Machine-learning estimates for real and hypothetical materials.

CsYCdSe3 in Cmcm, neutral Se vacancy, Se-rich
functional: ML-r2SCAN+rVV10
energy of formation: 2.78 eV

BaPdGe3 in I4mm, neutral Ba vacancy, Ba-rich
functional: ML-r2SCAN
energy of formation: 3.88 eV

Sr2TiWO6 in #14, V_O^×, O-rich
functional: ML-r2SCAN+U
energy of formation: 5.99 eV

Y2Nb3Ge4 in #14, V_Ge^×, Ge-rich
functional: ML-r2SCAN
energy of formation: 3.35 eV